A fitted model's guesses (not first-principles results):

Calculations on the (011) face of RaZrO3 in Imma (from the bulk band edges) with ML-DFT-HSE06 yield an ionization potential of 6.1 eV.
Calculations on the (111) face of BaOsGa3 in Pm-3m with ML-DFT-r2SCAN yield an adsorption energy of F by r2SCAN of -2.0 eV.
Calculations on Mg on Ga's site in CuCdGaS3 in Cm with ML-DFT-HSE06 (remark: further charges may be stable) yield a transition level above valence band (0/-1) of 0.1 eV.
Calculations on V(Sb) in BaAgSb in P6_3/mmc (in the growth environment that most promotes this defect) with ML-r2SCAN+rVV10 with HSE06 band edges (remark: further charges may be stable) yield a formation energy with Fermi level in mid gap of 2.0 eV.
Calculations on RbSeS in Fmm2 with ML-DFT-HSE06 yield a predicted band gap of 2.3 eV.
Calculations on N on S's site in Cu2Mg11S12 in R-3m with ML-DFT-HSE06 (remark: further charges may be stable) yield a transition level above valence band (+1/0) of 0.1 eV.
Calculations on CsRb2Ag3Sb2 in R-3m with ML-DFT-r2SCAN yield an electronic permittivity by r2SCAN of 7.2.
Calculations on Ag3Zn2Al4 in P3m1 with ML-DFT-r2SCAN yield a plasma frequency of 6.9 eV.
With ML-DFT-r2SCAN, we obtain for Ni20V3B6 in Fm-3m a predicted band gap of 0.0 eV.
Calculations on glassy B14Co17Fe69 with ML-DFT-r2SCAN (remark: a learned potential made the glass; the modulus is about 15% above a fully relaxed glass's) yield a Young's modulus of 165 GPa.
With ML-r2SCAN+rVV10, we obtain for Hf0.79Zn0.21O1.79 glass (remark: a learned potential made the glass) a density of 9.0 g/cm³.
Calculations on the (100) surface of Zn2CuNiN2 in P42/mnm with ML-DFT-r2SCAN yield a work function of 4.6 eV.
With ML-r2SCAN with HSE06 band edges, we obtain for Ge on O's site in BaSi2O5 in Pnma (remark: further charges may be stable) a transition level above valence band (0/-1) of 4.3 eV.
With ML-DFT-r2SCAN, we obtain for a Ta5Si3/AlGaSb2(001) Schottky junction an interface energy of 1.4 J/m².
Calculations on the VB2(10-12)/Ag2SiS3(001) contact with ML-r2SCAN+rVV10 with HSE06 band edges (remark: this method failed a lab check) yield an electron barrier of 0.9 eV.
With an ML model of a learned potential, we obtain for As16Ge8S51Ta7Te18 glass a density of 3.7 g/cm³.